Estimated by a model fitted to DFT

monoclinic HfO2 (P21/c), 1NN complex of substitutional N on the O site with a single O vacancy; surrogate HSE06 (remark: shallow levels aren't counted); thermodynamic 0/-1 level above the valence band 4.38 eV
α-quartz GeO2 (P3121), Sc on the Ge sublattice paired with a single C atom replacing O at nearest-neighbour distance; surrogate HSE06 (remark: shallow levels aren't counted); thermodynamic charge transition level (0/-1) from the valence band 3.98 eV
silicon, single Mn interstitial adjacent to C at a site normally held by Si; surrogate HSE06 (remark: shallow levels aren't counted); energy of the +1/0 transition above the valence band top 0.84 eV
zinc-blende ZnS, complex of substitutional Al on the Zn sublattice and interstitial Cr; ML-HSE06 (remark: shallow levels aren't counted); thermodynamic +2/+1 level above the valence band 1.62 eV
hexagonal La2O3 (P-3m1), V_O defect adjacent to a single Ga atom replacing O; estimated HSE06 (remark: shallow levels aren't counted); ε(-3/-4) − E_V 5.22 eV
hafnon, HfSiO4, Mg_Hf-Na_Si complex; estimated HSE06 (remark: shallow levels aren't counted); (-1/-2) level measured from the valence band maximum 1.94 eV
HfZrO4 (Pc), Zn_Hf-Na_i complex, an ordered alloy; surrogate HSE06 (remark: shallow levels aren't counted); -1/-3 ionization level above the VBM 5.33 eV
wurtzite GaN, Ge on the Ga site paired with an O atom at an interstitial site; surrogate HSE06 (remark: shallow levels aren't counted); E(+1/-1) − E_VBM 2.19 eV
β-Ga2O3 (C2/m), nearest-neighbour pair of Ag at a site normally held by Ga and an interstitial Na atom; estimated HSE06 (remark: shallow levels aren't counted); 0/-1 level, VBM-referenced 1.45 eV
α-Al2O3, P on O's site next to interstitial O; ML-HSE06 (remark: shallow levels aren't counted); transition level above valence band (+1/0) 3.55 eV
β-Si3N4 (P63/m), Si on N's site next to Y on Si's site; ML-estimated HSE06 (remark: shallow levels aren't counted); thermodynamic 0/-2 level above the valence band 3.94 eV
4H-SiC (P63mc), one Bi atom in place of a host C atom adjacent to the Sc_Si substitutional defect; estimated HSE06 (remark: shallow levels aren't counted); +2/+1 level, VBM-referenced 0.33 eV
bixbyite Y2O3, single Cu atom replacing Y in the first coordination shell of Zr occupying one Y site; estimated HSE06 (remark: shallow levels aren't counted); transition level above valence band (-1/-2) 5.51 eV
zincblende gallium monoarsenide, interstitial vanadium atom adjacent to an interstitial F atom; estimated HSE (remark: shallow levels aren't counted); (+/0) donor level above the valence band 0.7 eV
α-quartz SiO2 (P3221), Si at an interstitial site as a nearest neighbour of one Cu atom in place of a host Si atom; ML-predicted HSE06 (remark: shallow levels aren't counted); transition level above valence band (+2/+1) 0.2 eV
anatase TiO2 (I41/amd), Fe_Ti-V_O complex; ML-estimated HSE06 (remark: shallow levels aren't counted); transition level above valence band (+2/+1) 1.34 eV